Throughout this document, values are a machine-learned model's estimates of what the named functional would produce, not calculations or measurements. Some random noise has been added.

If you need the interfacial work of separation for V$_2$C (110) (ζ-Fe2N structure) covered first with 12.4 atoms of hydrogen per square nanometre and then with Ag (001) (remark: this method has passed no lab check, and failed one on pairs that react), ML-r2SCAN+rVV10 gives 1.5 J/m^2.
Within the ML-r2SCAN approximation, the relaxed film-substrate work of separation for Al$_3$Sc (111) on HfSi (210) (FeB structure) with 4.7e14 boron atoms per square centimetre trapped beneath the film (remark: not checked against measurements) takes the value about 2.13 J/m^2.
We consider Mo$_2$C (111) (ζ-Fe2N structure) coated with Li (110), with 9.2 atoms of carbon per square nanometre at the boundary (remark: not checked against measurements), for which the ML-r2SCAN work of separation (relaxed, with the impurity staying on whichever surface gives the lower energy) is 2.2 J/m^2.
For reference, the ML-r2SCAN+rVV10 work of separation (relaxed separated slabs minus the joined interface, per unit area, with the impurity on its preferred side) for Cr (110) on NiGe (210) (MnP structure) with 8.0 hydrogen atoms per square nanometre between them (remark: this method has passed no lab check, and failed one on pairs that react) is about 2.43 J/m^2.
For a system consisting of an overlayer of Ni (001) on LiTaO$_3$ (11-20) (lithium niobate structure) with 7.4 sulfur atoms per square nanometre at the buried interface (remark: not checked against measurements), the ML-r2SCAN relaxed work of adhesion is about 0.03 J/m^2.
Method: ML-r2SCAN+rVV10; property: work of separation (relaxed, with the impurity staying on whichever surface gives the lower energy); structure: an overlayer of Ag (001) on TiN (110) (rock salt structure) with 1.1e15 nitrogen atoms per square centimetre at the buried interface (remark: this method has passed no lab check, and failed one on pairs that react); value: 1.65 J/m^2.
In the case of a film of Ir (001) on Li$_2$CO$_3$ (001) (zabuyelite structure) with 6.8e14 atoms/cm² of carbon at the interface (remark: not checked against measurements), the relaxed interfacial work of separation from ML-r2SCAN is about 0.07 J/m^2.
The ML-r2SCAN prediction for the separation energy per unit area (after relaxation, impurity kept on the side that minimizes the energy) of Na (110) on LaAlO$_3$ (10-10) (rhombohedral perovskite structure) with an amount of zirconium equivalent to 1.18 ML where the two meet (remark: not checked against measurements) is 0.99 J/m^2.
Turning to the Cu (111)-on-B-terminated TaB$_2$ (0001) (aluminium diboride structure) interface carrying phosphorus at an areal density of 6.7 nm^-2 (remark: this method has passed no lab check, and failed one on pairs that react), the ML-r2SCAN+rVV10 work of separation (relaxed, with the impurity staying on whichever surface gives the lower energy) amounts to 1.4 J/m^2.
The ML-r2SCAN+rVV10 relaxed work of separation (impurity left on the energetically preferred surface) for Cu (111) deposited over 3.2e14 chromium atoms per square centimetre on SrF$_2$ (110) (fluorite structure) (remark: this method failed a lab check: a work of adhesion's change between two substrates) is 1.0 J/m^2.
In the ML-r2SCAN+rVV10 description of a film of In (101) on ZrO$_2$ (001) (baddeleyite structure) with hydrogen at a coverage of 1/2 ML at the interface (remark: this method failed a lab check: a work of adhesion's change between two substrates), the interfacial work of separation (both surfaces relaxed, impurity retained by the one that binds it more strongly) is 0.6 J/m^2.
Based on ML-r2SCAN, the interfacial work of separation (both surfaces relaxed, impurity retained by the one that binds it more strongly) for a layer of Ni (001) on a substrate of Pd-terminated PdCoO$_2$ (0001) (delafossite structure) with nitrogen at a coverage of 0.62 ML sandwiched between them (remark: not checked against measurements) is estimated at 2.41 J/m^2.
The relaxed work of separation (impurity left on the energetically preferred surface) obtained with ML-r2SCAN for the RuAl (110)/LaAlO$_3$ (10-14) (rhombohedral perovskite structure) interface after the addition of 1.2e15 chlorine atoms per square centimetre (remark: not checked against measurements) is 0.61 J/m^2.
Going by ML-r2SCAN, the work of separation (relaxed separated slabs minus the joined interface, per unit area, with the impurity on its preferred side) for an interface holding 10.3 atoms/nm² of hydrogen between Pd (001) and Li$_3$PO$_4$ (010) (lithiophosphate structure) (remark: not checked against measurements) should be about 0.40 J/m^2.
The predicted relaxed separation work (lower of the values for leaving the impurity on the film or on the substrate) for CuAu (101) in contact with NaF (001) (rock salt structure) across an interface containing 8.0 atoms/nm² of hydrogen (remark: not checked against measurements), using ML-r2SCAN, is 0.2 J/m^2.
Checked the ML-r2SCAN+rVV10 relaxed work of separation (impurity left on the energetically preferred surface) for the interface between Mo (110) and NbC (001) (rock salt structure) containing aluminum at 3.0 atoms per nm² (remark: this method has passed no lab check, and failed one on pairs that react) and got 2.8 J/m^2.
For the impurity-modified work of separation of Mo$_2$N (001) (anti-anatase structure) coated with Cu (111), with 5.5 sulfur atoms per square nanometre at the boundary (remark: not checked against measurements), ML-r2SCAN yields 0.7 J/m^2.
